These calculated values have been blurred a little, so none is exact.

Going by approximate PBE0, the (2-/0) thermodynamic transition level above the valence band edge for interstitial H next to interstitial N in wurtzite AlN (P63mc) should be 5.13 eV.
Here the (+/2+) thermodynamic transition level below the conduction band edge for the N–Y complex (NO–YGe) in hexagonal GeO2 (remark: N_O–Y_Ge can rearrange into a lower defect; the host may rearrange around N_O–Y_Ge(+1); the host may rearrange around N_O–Y_Ge(+2)) is given by approximate HSE06 as 3.5 eV.
For Mg on Zn's site next to interstitial H in InGaZnO4 (P2/m, an ordered alloy), the pair binding energy for neutral pair from neutral constituents (positive means attraction) at the approximate HSE06 level of theory is 0.23 eV.
In the case of a CaTiO3(100)/BiAlO3(11-20) junction, the band offset VBM(CaTiO3) − VBM(BiAlO3) from approximate r²SCAN+rVV10 with HSE06 band edges is -0.99 eV.
Using approximate r2SCAN, we find that the ΔE relative to the closest pair (lowest found, q = 0, d = 3.85 Å) for the Si–Zn complex (SiAl–ZnAl) in alpha-Al2O3 (R-3c, rhombohedral) is 0.5 eV.
Entry for Br hopping between interstitial positions in zinc-blende BN (q=-1): approximate HSE06 energy barrier for three-dimensional migration = about 4.44 eV.
Method: approximate r2SCAN; property: energy on the Ga site in the fourth atomic layer of GaSb relative to the main interface site; structure: Ge in place of Ga at the interface of InAs on GaSb(001) (1.33×10¹⁴ per cm²); value: about 0.1 eV.
System: the Ge(111)–TiB2 interface (remark: this method failed its lab check); functional: approximate r²SCAN with HSE06 band edges; EF − Ev at the interface: about -0.2 eV.
Entry for O_i at the GaP/Si(001) heterointerface (1.69×10¹⁴ per cm²): approximate r2SCAN E(impurity in GaP) − E(impurity in Si) = 1.34 eV.
The approximate r2SCAN result for the unrelaxed W_sep of a film of crystalline Al3W on amorphous ZrO2 (remark: a learned potential made the glass) is 2.03 J/m^2.
The short answer is that the approximate PBE0 (0/+) thermodynamic transition level above the valence band edge for the La–Mg complex (LaHf–MgHf) in ferroelectric orthorhombic HfO2 (remark: the host may rearrange around La_Hf–Mg_Hf(+1)) is about 0.71 eV.
Question: For a SrZr0.25Sn0.75O3/Ba0.5Sr0.5ZrO3 heterostructure, (001) orientation, at the in-plane lattice constant of SrZr0.25Sn0.75O3, what is the band offset VBM(SrZr0.25Sn0.75O3) − VBM(Ba0.5Sr0.5ZrO3) in approximate dielectric-dependent hybrid+SOC? Answer: about -0.30 eV.
In approximate r²SCAN (VASP, relaxed), the n-SBH change associated with S substituting for Si in plane 3 (site 1, 4 Si neighbors) at the a-Ti0.50Si0.50/Si interface, sample 17 is about -0.5 eV.
For P4/mmm TiAlN2(001) [rock salt (100)] on R-3m Bi2Te3(0001) (remark: this method failed a lab check: work of separation), approximate r²SCAN+rVV10 gives the separation work as about 0.8 J/m^2.
Approximate HSE06 metastable (+/2+) thermodynamic transition level below the conduction band edge for the Si–vacancy complex (SiIn–VAs) in CuAu-I ordered InGaAs2 (an ordered alloy): about 0.1 eV.
Next is the C–Li complex (CN–LiAl) in AlN (remark: C_N–Li_Al(+2) has rearranged away from the named sites; C_N–Li_Al can rearrange into a lower defect), where approximate r2SCAN puts the pair binding energy for (C_N–Li_Al) (q = +2) from C_N (q = +1) + Li_Al (q = +1) (positive means attraction) at about 3.41 eV.
The acceptor ionization energy (-/0) that approximate PBE0 assigns to an Al-on-Y substitution (AlY) in cubic Y2O3 is 5.4 eV.
According to approximate HSE06, the band offset VBM(Al0.5Ga0.5As) − VBM(GaAs) for the interface of Al0.5Ga0.5As on GaAs(001) equals -0.08 eV.
